Predictions of a model fitted to DFT (not simulated directly)

With ML-r²SCAN, we obtain for IrGaSi (F-43m) a formation energy of -0.4 eV atom⁻¹.
With ML-r²SCAN, we obtain for tetragonal Pt2Pd2ScMg5Hf2La12 (I4/mmm, No. 139) a G-modulus of 20 GPa.
With ML-r²SCAN, we obtain for Li3Mg2RhO6 (C2/m) a hole effective mass m_h* of 4 m_0.
Calculations on Sr3Al2MoO9 (P-3m1) with ML-HSE yield a clamped-ion dielectric permittivity ε(∞) of 4.2.
With ML-r2SCAN+rVV10, we obtain for rock-salt NiO(100) on top of tetragonal Cu2WS4(001) (remark: this method failed a lab check) a work per unit area to separate the interface into two free surfaces of 0.6 J m-2.
Calculations on cubic SrCd3Se4 (strontium cadmium selenide) (P-43m, No. 215) with ML-r2SCAN+rVV10 (remark: without LO-TO splitting) yield a highest-frequency Γ mode without LO–TO splitting of 198 cm^-1.
Calculations on CuGa2 on InAlAs2(001) with ML-r²SCAN yield a γ_int of 0.6 J m-2.
With ML-r2SCAN+rVV10, we obtain for glassy hafnium boron silicon oxide (Hf0.69B0.23Si0.08O1.885) (remark: a learned potential made the glass) an energy of formation of -3.4 eV atom⁻¹.
Calculations on Cr3Si on diamond(001) with ML-r2SCAN with HSE06 band edges (remark: this method failed a lab check) yield a Schottky barrier Φ_n of 3.9 eV.
Calculations on Al on Zr's site in Zr2WO4(PO4)2 (Pbcn) with ML-r2SCAN with HSE06 band edges (remark: further charges may be stable) yield an ε(1−/0) − E_v of 1.7 eV.
Calculations on Ru in Au at 550 K with ML-r²SCAN yield a grain-boundary segregation free energy ΔG_seg of -0.1 eV.
With ML-r2SCAN+rVV10, we obtain for Ga(010) on TaN-ended Ta2N(−12−11) (ε-Fe2N structure) (remark: this method failed a lab check) a reversible work per unit area to separate the interface into two free surfaces of 2.8 J m-2.
Calculations on the cubic intermetallic LaPd4Ag (100) surface (F-43m, No. 216) with ML-r²SCAN yield an electron work function of 4.2 eV.
With ML-r²SCAN, we obtain for Mn3V4P2O12 (P21/m) a formation energy of -2.4 eV atom⁻¹.
With ML-r2SCAN+rVV10, we obtain for amorphous As40Ge18Se42 (remark: a learned potential made the glass) an energy of formation of -0.1 eV atom⁻¹.
With ML-r2SCAN+rVV10, we obtain for glassy Ge-Se-Te (33 at.% Se and 31 at.% Te, balance Ge) (remark: a learned potential made the glass) an E of 21 GPa.